Surrogate-model predictions

Compound, System, Functional, Remark, Result
monoclinic HfO2, H interstitial paired with Sn at a site normally held by Hf at nearest-neighbour distance, surrogate HSE06, shallow levels aren't counted, +1/-1 level relative to the VBM 3.9 eV
α-GaN, single K atom replacing Ga next to substitutional Fe on the Ga site, ML-estimated HSE06, shallow levels aren't counted, transition level above valence band (-1/-2) 1.55 eV